Estimated by a model fitted to DFT

4H-SiC, nearest-neighbor pair of substitutional aluminum on the silicon sublattice and silver at a carbon site
functional: surrogate HSE06
association energy for Ag_C(+2) + Al_Si(-1) → Ag_C–Al_Si(+1): 1.62 eV

monoclinic HfO2, nearest-neighbor pair of a N_O substitution and B on the Hf site
functional: ML-HSE06
remark: shallow levels aren't counted
-2/-3 charge-state transition energy above the VBM: 5.59 eV

α-Al2O3 (R-3c), Ca substituting for Al adjacent to interstitial Cr
functional: surrogate HSE06
remark: shallow levels aren't counted
position of the +3/+2 level above the VBM: 0.2 eV